Os on 3C-SiC(110)
functional: ML-r²SCAN with HSE06 band edges
remark: this method failed a lab check
n-type barrier height: 0.68 eV

a-Co0.61Fe0.27Hf0.09Si0.03
functional: ML-r²SCAN
remark: a learned potential made the glass; the modulus is about 15% above a fully relaxed glass's
E-modulus: 154 GPa

melt-quenched amorphous Zn0.43Ga0.31In0.26O1.29
functional: ML-r²SCAN+rVV10
remark: a learned potential made the glass
E-modulus: 100 GPa

melt-quenched amorphous Nb0.55Hf0.24Y0.21O2.17
functional: ML-r²SCAN with HSE06's shift
remark: a learned potential made the glass; this method failed a lab check
predicted Tauc-plot optical bandgap: 4.35 eV

PbNa2Br4 [Cmmm]
functional: ML-r²SCAN+rVV10
CBM effective mass: 0.64 m₀

Zr4Pd2O [Fd-3m], (111) surface
functional: ML-r²SCAN
NH2 adsorption energy (r2SCAN): -1.98 eV

melt-quenched amorphous Si0.17P0.34Se0.49
functional: ML-r²SCAN+rVV10
remark: a learned potential made the glass
E-modulus: 15.6 GPa

TaLa2PO2N4 [Pmn2_1], (230) slab
functional: ML-r²SCAN
E_vac − E_VBM: 4.64 eV

BaN6 [P2_1/m], carbon replacing nitrogen
functional: ML-HSE06
remark: further charges may be stable
(−1/0) CTL above the VBM: 1.76 eV

WIr on ZnO(10-10)
functional: ML-r²SCAN with HSE06 band edges
remark: this method failed a lab check
n-type barrier height: -0.01 eV

ordered Mg2Sn0.5Si0.5 [R-3m], temperature: 300
functional: ML-r²SCAN
isotopically pure average lattice thermal conductivity at room temperature (r2SCAN, BTE): 5.9 W/m·K

PdSn4/AlN(000-1) interface
functional: ML-r²SCAN
interface energy E_int: 1.75 J/m²

monolayer InSe supported on Bi(0001)
functional: ML-r²SCAN+rVV10
unrelaxed interfacial cleavage energy: 0.25 J/m²

Hf2TiPt2GaAg3 [Cmcm], (111) surface
functional: ML-PBEsol
surface energy: 1.70 J/m²

monolayer InSe supported on TiN(110)
functional: ML-r²SCAN+rVV10
unrelaxed interfacial cleavage energy: 2.42 J/m²

CsAs2Te4 [I4_1/a], As–Te exchange defect, charge: 0
functional: ML-r²SCAN
antisite pair formation energy (nearby sites): 0.60 eV